Estimated by a model fitted to DFT

formula & functional & remark & work of separation per unit area [J/m2] \\
\hline
P4/nmm Bi2OS2(001) on Pnma SrHfO3(001) & ML-predicted r2SCAN+rVV10 & - & 0.6 \\
P-6m2 ZrTe(11-20) on Ccce AuSn4(010) & ML-predicted r2SCAN+rVV10 & - & 1.13 \\
P4/mmm TiAl(001) on Cmcm CrB(111) & ML-predicted r2SCAN+rVV10 & - & 4.92 \\
ThGe(100) [Fm-3m]/Ba$_{2}$BiSbO$_{6}$(01-12) [R-3] junction & ML-predicted r2SCAN+rVV10 & this method failed a lab check: work of separation & 1.21 \\
potassium tetrachloropalladate(II) (001) [P4/mmm]/indium phosphide (110) [F-43m] junction & ML-predicted r2SCAN+rVV10 & - & 0.22 \\
silver(100) [Fm-3m]/pentamolybdenum trisilicide (110) [I4/mcm] junction & ML-predicted r2SCAN+rVV10 & - & 2.55 \\
titanium(0001) [P6$_{3}$/mmc]/sodium(110) [Im-3m] junction & ML-predicted r2SCAN+rVV10 & - & 1.34 \\
KLaTe$_{2}$(0001) [R-3m]/La$_{4}$Ti$_{3}$O$_{12}$(0001) [R-3] junction & ML-predicted r2SCAN+rVV10 & - & 0.5 \\
niobium diantimonide (20-1) [C2/m]/Pd$_{4}$Se(001) [P-42$_{1}$c] junction & ML-predicted r2SCAN+rVV10 & - & 2.83 \\
Zr$_{2}$Se(100) [Pnnm]/platinum ditelluride (0001) [P-3m1] junction & ML-predicted r2SCAN+rVV10 & - & 1.13 \\
niobium diboride (11-20) [P6/mmm]/Cr$_{3}$C(001) [Pnma] junction & ML-predicted r2SCAN+rVV10 & - & 5.88 \\
P63/mcm Ti5Si3(10-10) on Fm-3m NaBr(110) & ML-predicted r2SCAN+rVV10 & this method failed a lab check: work of separation & 0.86 \\
niobium gallium carbide (0001) [P6$_{3}$/mmc]/Bi$_{2}$OS$_{2}$(001) [P4/nmm] junction & ML-predicted r2SCAN+rVV10 & this method failed a lab check: work of separation & 3.23 \\
cobalt(0001) [P6$_{3}$/mmc]/PrPt$_{2}$(111) [Fd-3m] junction & ML-predicted r2SCAN+rVV10 & - & 3.58 \\
Fm-3m NiO(100) on Fd-3m ZnAl2O4(100) & ML-predicted r2SCAN+rVV10 & - & 1.34 \\
La$_{2}$BiO$_{2}$(101) [I4/mmm]/InGaAs$_{2}$(100) [P-4m2] [zincblende (110)] junction & ML-predicted r2SCAN+rVV10 & this method failed a lab check: work of separation & 0.81 \\